Neural-network predictions for materials that may not exist.

Task: estimate the ML-DFT (r2SCAN) result for a V_O⁰ center in Cu₆BaO₄ [P2/c] (O-rich).
Answer: E_f 3.07 eV